Estimates, from a fitted model

Columns: ML-estimated modulus of elasticity [gigapascals]; ML-estimated Debye temperature Θ_D [K]; ML-estimated enthalpy of formation ΔH_f [eV/atom]; ML-estimated highest phonon frequency [cm⁻¹]; ML-estimated heat conductivity [W/(m K)]
MoH5O6 | 29.0, 310, -1.30, 2853, 2.0
Ga₀.₁₁Ge₀.₈₉Te | 52, 220, -0.21, 182, 1.2
PtP₁₂ | 107, 420, -0.25, 537, 8.0
Pr₂Fe₂Ge₂C | 135, 320, -0.59, 501, 2.2
RuMn₂ | 235, 420, -0.10, 279, 18
ytterbium digermanide (YbGe₂) | 95, 260, -0.61, 224, 14
TiSi0.133C0.007N0.77 | 373, 760, -1.64, 618, 16
TiTa4BN4 | 468, 510, -1.24, 758, 23